Surrogate-model predictions

monoclinic HfO2, first-neighbour pair formed by the Ca-on-Hf substitution and Li at a site normally held by Hf; ML-estimated HSE06 (remark: shallow levels aren't counted); energy of the -1/-2 transition above the valence band top 1.58 eV
4H-SiC (space group P63mc), Hf_C substitutional defect next to Zr occupying one Si site; ML-estimated HSE06; binding energy for E_F pinned at mid-gap 0.45 eV